Calculated results with some random noise added

approximate HSE06 predicts that the O-on-C substitution directly beside the Al_C substitutional defect in diamond has a 0/-1 ionization level above the VBM of 2.86 eV.
approximate HSE06 gives Mg on Si's site next to S on O's site in α-quartz SiO2 (remark: the host may rearrange around Mg_Si(0)) a neutral binding energy of 3.74 eV.
approximate HSE06 gives a single S atom replacing N in the first coordination shell of the N monovacancy in c-BN (remark: S_N–v_N can rearrange into a lower defect; at or just beyond a band edge in HSE06) a E(+3/+2) − E_VBM of -0.53 eV.
approximate HSE06 predicts that In vacancy in crystalline InGaZnO4, with Ga and Zn ordered in rows (remark: the host may rearrange around v_In(0)) has a 0/-2 charge-state transition energy above the VBM of 1.19 eV.